LuSi contact on In2AsP(001)
functional: ML-r2SCAN
interfacial energy: -0.3 J m-2

CaSiSr (Pnma), point defect La_Ca
functional: ML-r2SCAN with HSE06 band edges
remark: further charges may be stable
(+/0) CTL above the VBM: 0.8 eV